Estimated by a model fitted to DFT

Formula & Symmetry & System & Method & Remark & Result \\
\hline
4H-carborundum & P6_3mc, no. 186 & K_i–Fe_i center & surrogate DFT-HSE06 & - & binding energy (positive if they attract) (between neutral defects) 0.31 eV \\
monoclinic HfO2 & P21/c & interstitial Cu next to interstitial H & estimated DFT-HSE06 & - & binding energy (positive if they attract) (Fermi level at mid-gap) 0.02 eV \\
wurtzite aluminium nitride & - & Ta_Al–Si_Al center & ML-predicted DFT-HSE06 & shallow levels aren't counted & transition level above valence band (-1/-2) 5.57 eV \\
tetragonal zirconium(IV) oxide & P4_2/nmc, no. 137 & As–vacancy pair moving on the O sublattice, +1 charge state & surrogate DFT-HSE06 & - & migration barrier 2.25 eV \\
HfZrO4 & Pc & Ca on Zr's site next to a vacancy of O, an ordered alloy & ML-DFT-HSE06 & - & binding energy (positive if they attract) (Fermi level at the host's own trapped hole's level) 0.91 eV \\
wurtzite GaN & P63mc & Ta on Ga's site next to interstitial N & estimated DFT-HSE06 & shallow levels aren't counted & transition level above valence band (0/-1) 3.15 eV \\
quartz-type germanium(IV) oxide & - & Sc_Ge–F_O center & ML-DFT-HSE06 & shallow levels aren't counted & transition level below conduction band (+2/+1) 5.1 eV \\